# Surrogate-model predictions (not simulated directly)

LaP<sub>2</sub>Rh in #15 by ML-r²SCAN+rVV10 -> ε″ (interband, 2 eV) 16
IrFe13 in C2/m by ML-DFT-r2SCAN -> ε″ (interband, 2 eV) 19